Estimates for ideal, clean interfaces

At the surrogate r2SCAN+rVV10 level, tantalum digermanide (0001) grown on cesium(110) shows a work of separation (WoS) of 0.98 J m-2.
At the surrogate r2SCAN+rVV10 level, rhodium(001) bonded to strontium molybdate (112) (remark: this method failed a lab check: a work of adhesion's change between two substrates) shows an interfacial cleavage energy of 1.03 J m-2.